{"formula": "Bi2 O3", "sg": "P3_221, #154", "case": "K on the O site", "xc": "ML-DD-RSH-CAM", "remark": "further charges may be stable", "transition level above valence band (0/-1) [eV]": 3.42}
{"formula": "As2 Ba1 Ca2 O8", "sg": "P-42_1m, #113", "case": "N on the O site", "xc": "ML-HSE06", "remark": "further charges may be stable", "transition level above valence band (0/-1) [eV]": 2.69}
{"formula": "Cr1 Cu1 Pt3 S5", "sg": "Cmc2_1, #36", "case": "at 300 K", "xc": "ML-r2SCAN+rVV10", "isotopically pure lattice thermal conductivity [W/(m K)]": 10.3}
{"formula": "a-SiO2/(Cs,Li)O_x/a-HfO2 (Cs:Li = 50:50 in the interlayer)", "xc": "ML-r²SCAN", "remark": "a learned potential made the glass; this method failed a lab check; the HfO2 is largely crystalline", "threshold shift [V]": -1.761}
{"formula": "ML WSi2N4 contacted by Ru(11-20)", "xc": "ML-r2SCAN+rVV10 with HSE06 band edges", "remark": "this method failed a lab check", "electron barrier [eV]": 0.57}
{"formula": "F4 Na1 Zn1", "sg": "I4/mcm, #140", "case": "(112) facet, from the bulk band edges", "xc": "ML-HSE06", "ionization energy [eV]": 9.99}
{"formula": "Pm-3m ScRh3(111) on Cmc21 Si2N2O(100)", "xc": "ML-r2SCAN+rVV10 with HSE06 band edges", "remark": "this method failed a lab check", "electron barrier [eV]": 4.02}
{"formula": "Ba3MoP4", "sg": "Pbca", "xc": "ML-HSE06", "electronic permittivity": 8.4}
{"formula": "amorphous Si69La31 oxide", "xc": "ML-r2SCAN+rVV10", "remark": "a learned potential made the glass", "formation energy [eV/atom]": -3.25}
{"formula": "AlxGa1−xAs (x = 0.125)–Al0.625Ga0.375As0.8125P0.1875 heterointerface, strained to GaAs (110)", "xc": "ML-HSE06 + spin-orbit coupling", "remark": "this method failed a lab check", "electron barrier from the first layer into the second [eV]": 0.16}
{"formula": "glassy In0.76Sn0.16Si0.08O1.62", "xc": "ML-r2SCAN+rVV10", "remark": "a learned potential made the glass", "formation energy [eV/atom]": -1.88}
{"formula": "Fm-3m LiBr(100) deposited on R-3m AgInO2(01-12)", "xc": "ML-r2SCAN+rVV10 with HSE06 band edges", "valence offset (film less substrate) [eV]": -0.65}